Estimates, from a fitted model

For each compound: ML-estimated enthalpy of formation from the elements [eV atom⁻¹]; ML-estimated characteristic Debye temperature [kelvin]; ML-estimated elastic modulus E [GPa]
Cu3As0.4N0.6O0.396, -0.05, 247, 77
TbZr2Ir2Pd6, -0.74, 286, 191
Na2CuO2 [Immm], -1.35, 411, 86
Li2Ti4O9, -3.13, 638, 173
Ca2Pd7, -0.48, 266, 120
SrAg1.35Si2.65, -0.27, 348, 109
Ni2Ga, -0.36, 364, 165
F4INa, -1.95, 207, 27.8
LiCaAsO4, -2.45, 475, 98
Rb2Cd2O3, -1.32, 226, 51
sodium lanthanum oxide (NaLaO2), -2.96, 380, 111
Cu6Bi4S9, -0.32, 209, 57
thallic chloride (TlCl3), -0.82, 123, 16.0
K3Al3Se10, -1.00, 173, 22.2
NdLaO3, -3.74, 381, 152
Br3CdTe, -0.70, 133, 23.0